# Surrogate-model predictions for materials that may not exist (not first-principles results)

Formula; Symmetry; Theory; Conduction-band spin splitting [meV]
NaHgPSe4; I-4; ML-r²SCAN+SOC; 0.1